Estimated by a model fitted to DFT

{"formula": "α-quartz germanium oxide", "case": "S-vacancy pair (S_O–Va_Ge)", "xc": "estimated HSE06", "binding energy of the complex (isolated defects minus complex) for S_O^2+ + Va_Ge^0 -> (S_O–Va_Ge)^2+ [eV]": 7.48}
{"formula": "corundum (aluminium oxide)", "case": "Cr-F pair (Cr_i–F_i)", "xc": "ML-HSE06", "binding energy of the complex (isolated defects minus complex) for E_F at the VBM [eV]": -0.26}
{"formula": "c-silicon", "case": "P-Na pair (P_Si–Na_i)", "xc": "ML-HSE06", "binding energy of the complex (isolated defects minus complex) for neutral defects [eV]": 0.07}
{"formula": "diamond-cubic germanium", "case": "In-Cu pair (In_Ge–Cu_i)", "xc": "ML-HSE06", "binding energy of the complex (isolated defects minus complex) for E_F at midgap [eV]": 0.37}
{"formula": "CuAu-I ordered InGaAs2", "sg": "P-4m2", "case": "Al on Ga's site next to a vacancy of Ga, an ordered alloy", "xc": "estimated HSE06", "remark": "shallow levels aren't counted", "transition level ε(1−/2−) measured from the VBM [eV]": 0.31}
{"formula": "h-boron nitride", "sg": "P6_3/mmc", "case": "Al-Ni pair (Al_B–Ni_B)", "xc": "ML-predicted HSE06", "binding energy of the complex (isolated defects minus complex) for Al_B^1- + Ni_B^2- -> (Al_B–Ni_B)^3- [eV]": 0.28}
{"formula": "zinc-blende indium(III) phosphide", "sg": "F-43m", "case": "As-Cd pair (As_In–Cd_In)", "xc": "surrogate HSE06", "remark": "shallow levels aren't counted", "transition level ε(0/1−) measured from the VBM [eV]": 1.18}
{"formula": "monoclinic zirconium oxide", "sg": "P2_1/c", "case": "Sb-Sc pair (Sb_Zr–Sc_Zr)", "xc": "ML-predicted HSE06", "binding energy of the complex (isolated defects minus complex) for Sb_Zr^1+ + Sc_Zr^1- -> (Sb_Zr–Sc_Zr)^0 [eV]": 0.28}
{"formula": "rutile SnO2", "sg": "P42/mnm", "case": "Ti on Sn's site next to Ti on Sn's site", "xc": "surrogate HSE06", "binding energy of the complex (isolated defects minus complex) for neutral defects [eV]": 0.14}
{"formula": "GaN", "sg": "P63mc", "case": "P migration by the interstitial mechanism, wurtzite, charge +1", "xc": "ML-predicted r²SCAN", "migration barrier [eV]": 1.2}
{"formula": "3C-silicon carbide", "sg": "F-43m", "case": "migration of the Bi_C–Va_C pair, net charge 0", "xc": "ML-predicted HSE06", "migration barrier [eV]": 6.07}
{"formula": "alpha-quartz silicon dioxide", "case": "Be-O pair (Be_Si–O_i)", "xc": "ML-HSE06", "remark": "shallow levels aren't counted", "transition level ε(2+/1+) measured from the VBM [eV]": 0.22}
{"formula": "HZO", "sg": "Pc", "case": "Sc-Y pair (Sc_Hf–Y_Hf), modeled as an ordered alloy", "xc": "ML-predicted HSE06", "binding energy of the complex (isolated defects minus complex) for E_F at the CBM [eV]": -0.15}
{"formula": "3C-gallium(III) phosphide", "case": "C-vacancy pair (C_P–Va_Ga)", "xc": "estimated HSE06", "remark": "shallow levels aren't counted", "transition level ε(0/1−) measured from the VBM [eV]": 0.84}
{"formula": "wurtzite aluminum nitride", "sg": "P6_3mc", "case": "Li-Fe pair (Li_Al–Fe_i)", "xc": "ML-predicted HSE06", "remark": "shallow levels aren't counted", "transition level ε(2+/1+) measured from the VBM [eV]": 0.83}
{"formula": "tetragonal strontium titanium oxide", "case": "Ca-F pair (Ca_Ti–F_O)", "xc": "ML-estimated HSE06", "remark": "shallow levels aren't counted", "transition level ε(1+/1−) measured from the VBM [eV]": 0.82}